Wherever a method is named below, the value is a machine-learned estimate of what it would give, not a calculation or measurement. Some random noise has been added.

This section concerns a defect pair of a substitutional Ta dopant and a Na interstitial defect in diamond-cubic germanium (No. 227), whose E_bind (energy released on pairing) for neutral defects in ML-predicted HSE is 0.93 eV.
Using ML-predicted r²SCAN, we find that the segregation energy (best interface site versus semiconductor bulk, negative values favour pile-up) for one iron atom in an interstitial position at the interface that Si(111) forms with Au (remark: an idealized interface) is -1.3 eV.
Density functional theory with ML-predicted r²SCAN puts the interface segregation energy (lowest-energy interface site minus semiconductor bulk site) for the ruthenium interstitial at the plane of contact between MoSi$_2$ (MoSi2 type) and Ge(110) (remark: an idealized interface) at -2.4 eV.
Entry for ruthenium in an interstitial position adjacent to tantalum in an interstitial position (Ru_i–Ta_i) in antiferrodistortive O3SrTi: ML-predicted HSE binding energy (positive if they attract) (between neutral defects) = 1.7 eV.
In ML-predicted HSE, the E_bind (neutral defects, energy released on pairing) associated with the hydrogen–tin complex (H_C–Sn_Si) in zinc-blende silicon carbide is 1.9 eV.
Based on ML-predicted HSE, the binding energy (positive if they attract) (between neutral defects) for interstitial Cl next to interstitial F in rhombohedral LaAlO3 (R-3c) is estimated at 1.13 eV.
For the Sb–Te complex (SbSi–TeSi) in diamond cubic Si (Fd-3m), ML-predicted HSE gives the binding energy (positive if they attract) (between neutral defects) as -0.2 eV.
The table lists the ML-predicted r²SCAN relaxed separation work (lower of the values for leaving the impurity on the film or on the substrate) for the Ir(001)/NaF(001) (rock salt structure) stack with 9.6e14 fluorine atoms per square centimetre between the layers (remark: not checked against measurements) as 0.06 J m-2.
The short answer is that the ML-predicted HSE binding energy of the complex (neutral defects, > 0 is attractive) for a complex of vanadium at a substitutional site and interstitial hydrogen in diamond cubic elemental silicon is about 1.4 eV.
In ML-predicted r²SCAN, the relaxed work of separation (impurity left on the energetically preferred surface) associated with the Zn(0001)/B-terminated W$_2$B(001) (CuAl2 structure) interface with 9.7 atoms of carbon per square nanometre (remark: not checked against measurements) is about 1.14 J m-2.
The ML-predicted HSE number for the binding energy of the complex (neutral pair from neutral constituents, positive means attraction) of palladium at an interstitial site complexed with tungsten at the zirconium position in HfZrO4 (HZO) (#7, ordered alloy structure) is about 4.14 eV.
For an interstitial fluorine atom in the interfacial region of ZrIr$_3$/Si(111) (remark: an idealized interface), ML-predicted r²SCAN gives the interface segregation energy (lowest-energy interface site minus semiconductor bulk site) as about -2.0 eV.
In this work, the E_bind (positive if bound) for neutral defects for Si-site Bi adjacent to Si-site Ta in zinc-blende Si0.5Ge0.5 (ordered alloy) at the ML-predicted HSE level is 0.3 eV.
Note on the V_O-Ta_Zr associate in baddeleyite (ZrO2): complex binding energy for neutral defects (positive = bound) with ML-predicted HSE is about -0.36 eV.
At the ML-predicted HSE level, the pair binding strength (energy by which the neutral pair lies below its separate neutral constituents) for a single hydrogen adatom directly beside substitutional chlorine on the S site in monolayer MoS$_2$ is 1.1 eV.
ML-predicted r2SCAN+rVV10 interfacial work of separation for the Sb(0001)/KMgF$_3$(110) (cubic perovskite structure) interface with 9.8 atoms/nm² of manganese (remark: this method failed a lab check: a work of adhesion's change between two substrates): 0.2 J m-2.
Here the best-site segregation energy (interface minus semiconductor interior) for interstitial sodium at the interface that Si(100) forms with RhSn$_2$ (remark: an idealized interface) is given by ML-predicted r²SCAN as -1.69 eV.
Modelling Se-site F next to W-site Mn in 2H-WSe₂ (No. 194) with ML-predicted HSE, one finds that the binding energy for neutral defects (positive means attraction) is 1.74 eV.
